TlSnPbBiZnF5 (P3m1, trigonal) was studied in ML-rev-vdW-DF2, where its formation energy equals -1.73 eV atom⁻¹.